Estimated by a model fitted to DFT

crystal  symmetry  system  method  remark  result
alpha-Al2O3  R-3c, No. 167  phosphorus-for-aluminum substitution paired with interstitial vanadium  surrogate HSE06  -  pairing energy (P_Al′′ + vanadium_i′ -> (P_Al-vanadium_i)′′′, positive = bound) 3.6 eV
Si  -  Ag_Si-Ag_Si associate  estimated HSE06  -  pairing energy (Ag_Si^{×} + Ag_Si^{×} -> (Ag_Si-Ag_Si)^{×}, positive = bound) 1.71 eV
4H-SiC  P6_3mc, No. 186  Sn_Si-Ti_Si associate  ML-estimated HSE06  -  pairing energy (neutral pair from neutral constituents, positive = bound) -0.01 eV
GaN  -  Se_N-v_Ga associate  surrogate HSE06  -  pairing energy (Se_N^{•} + v_Ga′′ -> (Se_N-v_Ga)′, positive = bound) 2.91 eV
tetragonal ZrO2  P4_2/nmc, No. 137  v_Zr-mediated Ge_Zr diffusion, -4 charge state  estimated r2SCAN  -  migration barrier 2.97 eV
ferroelectric orthorhombic HfO2  -  Se_O-Zr_Hf associate  ML-HSE06  shallow levels aren't counted  (2+/4+) thermodynamic transition level above the valence band edge 1.06 eV
β-Ga2O3  -  Sc_Ga-Ti_Ga associate  estimated HSE06  -  pairing energy (Sc_Ga^{×} + Ti_Ga^{•} -> (Sc_Ga-Ti_Ga)^{•}, positive = bound) 0.11 eV
AlN  -  sulfur interstitial migration, +2 charge state  ML-estimated r2SCAN  -  migration barrier 1.54 eV